ML-r2SCAN gives Dy₄In₁₂Te₃Pb₄O₉ [Amm2] (remark: 4f levels left out) an estimated band gap of 0.00 eV.